# Estimates from a network trained on simulations for known or invented materials

[ML-r2SCAN] CuInS4Y2 [Cmcm, orthorhombic], temperature: 300: mean κ_lat at 300 K with no phonon–isotope scattering (r2SCAN phonon BTE) = 1.15 W m⁻¹ K⁻¹
[ML-RPBE] AlZr2 [Pnma, orthorhombic], (021) face: E_ad of H using RPBE = -1.06 eV
[ML-r2SCAN on a learned potential's paths] SrCaZnAsP [Cmc21], As migration by the vacancy mechanism, charge: 3, path: the easiest: migration barrier = 1.46 eV
[ML-r2SCAN] Gd3Fe20Ge8 [Pban], (100) surface: vacuum work function = 4.08 eV
[ML-r2SCAN+rVV10] tetragonal CuGaSe2(110) on a ferroelectric orthorhombic HfO2(210) substrate (remark: this method failed a lab check): ideal work of separation = 0.99 J m⁻²
[ML-HSE06] GdOCl [P4/nmm], (001) surface, from the bulk band edges: ionization potential = 8.34 eV
[ML-r2SCAN with HSE06's shift] amorphous Al52Y25Ti23 oxide (remark: a learned potential made the glass; this method failed a lab check): predicted Tauc band gap = 4.50 eV
[ML-r2SCAN] S in Co at 500 K: Gibbs energy of GB segregation = -1.08 eV
[ML-r2SCAN] CuHf2Si2 [P4/mbm, tetragonal], (221) face: vacuum work function = 4.18 eV
[ML-r2SCAN] a-SiO2/a-HfO2 heterostructure with a ternary oxide interlayer of 75 cation% V and 25 cation% Ba (remark: a learned potential made the glass; this method failed a lab check; the HfO2 is largely crystalline): ΔV_th = -0.594 V
[ML-r2SCAN] Ir3Ni2Pt [P2_1/m, monoclinic], neutral Pt vacancy, Pt-rich: E_form = 1.76 eV
[ML-HSE06 + SOC] AlAs0.625Sb0.375/InAs on AlAs0.875Sb0.125(110) (remark: this method failed a lab check): E_v(AlAs0.625Sb0.375) - E_v(InAs) = -0.29 eV